compound; method; remark; Φm,eff [eV]
crystalline Pb3Ta/amorphous Al2O3; ML-r2SCAN meta-GGA; "a learned potential made the glass; this method failed a lab check"; 4.10